Estimated by a model fitted to DFT

Crystal, Symmetry, Case, Method, Result
β-Ga2O3, -, "extra, interstitial cobalt atom next to interstitial hydrogen", ML-HSE06, binding energy (attraction positive) for Co_i(+1) + H_i(+1) → Co_i–H_i(+2) -0.24 eV
zincite (ZnO), -, one Cl atom in place of a host O atom next to Sb occupying one Zn site, ML-HSE06, binding energy when E_F lies at mid-gap -1.45 eV
monoclinic ZrO2, P21/c, nearest-neighbour configuration of a single B atom replacing Zr and W on the Zr sublattice, estimated HSE06, "energy lowering upon pairing, B_Zr(-2) + W_Zr(-1) → B_Zr–W_Zr(-3) 0.19 eV"
monoclinic HfO2, -, substitutional rhenium on the hafnium sublattice paired with a fluorine atom at an interstitial site, ML-HSE06, reaction energy gain for Re_Hf(+3) + F_i(-1) → Re_Hf–F_i(+2) 0.83 eV
β-Si3N4, -, O in place of one N atom beside a Fe atom occupying a Si site, ML-HSE06, reaction energy gain for Fe_Si(0) + O_N(+1) → Fe_Si–O_N(+1) 0.53 eV
4H-SiC, -, nearest-neighbour configuration of one S atom in place of a host C atom and F substituting for C, ML-HSE06, "complex binding energy, F_C(-1) + S_C(0) → F_C–S_C(-1) 1.66 eV"
wurtzite GaN, -, extra F atom between lattice sites in the first coordination shell of a single Ni atom replacing Ga, estimated HSE06, binding energy when E_F lies at mid-gap -0.19 eV
zinc blende Si0.5Ge0.5, -, "pair made of a germanium self-interstitial and interstitial vanadium, ordered alloy", ML-predicted hybrid DFT (HSE06), binding energy (positive if they attract) (Ge_i(0) + vanadium_i(+1) → Ge_i–vanadium_i(+1)) 1.16 eV
cubic diamond (C), -, interstitial oxygen beside substitutional tin on the carbon sublattice, ML-predicted HSE06, binding energy for Sn_C(0) + O_i(0) + h⁺ → Sn_C–O_i(+1) 1.04 eV
bixbyite Y2O3, -, first-neighbour pair formed by one Al atom in place of a host Y atom and Na substituting for Y, estimated HSE06, "complex binding energy, Al_Y(0) + Na_Y(-2) → Al_Y–Na_Y(-2) 0.26 eV"
diamond cubic Si, Fd-3m, "Sc on Si's site next to interstitial vanadium (V, which isn't a vacancy)", ML-estimated HSE06, association energy (isolated defects minus complex) for EF at the VBM 1.13 eV
α-Al2O3, -, nearest-neighbor pair of Ga at an Al site and Br replacing an O atom, ML-estimated HSE06, pair binding energy (Br_O(+2) + Ga_Al(0) → Br_O–Ga_Al(+2)) 0.22 eV
antiferrodistortive SrTiO3, -, Al_Sr substitution next to a tantalum atom occupying a strontium site, ML-predicted HSE06, binding energy (positive if they attract) (Fermi level at the conduction band's bottom) 0.05 eV
cubic In2O3, -, Be on In's site next to Zn on In's site, ML-predicted HSE06, fixed-charge binding energy (q = 0) 1.05 eV
InGaZnO4, P2/m, "Zn on the O sublattice immediately neighbouring an empty In lattice site, an ordered alloy", surrogate HSE06, complex binding energy with E_F at mid-gap 5.41 eV
cubic BN, -, substitutional Sc on the B sublattice beside a Be_B substitution, ML-estimated HSE06, reaction energy gain for Be_B(-1) + Sc_B(0) → Be_B–Sc_B(-1) -0.11 eV